## Ti$_{3}$Ta$_{7}$ (space group P2/m, no. 10), (100) surface plane
ML-DFT (r2SCAN) results
WF: 3.71 eV

## BaSnO$_{3}$ (space group Pm-3m, no. 221), Sb at the Sn position
ML-DD-RSH-CAM results
remark: further charges may be stable
E(+/0) - E$_{VBM}$: 3.70 eV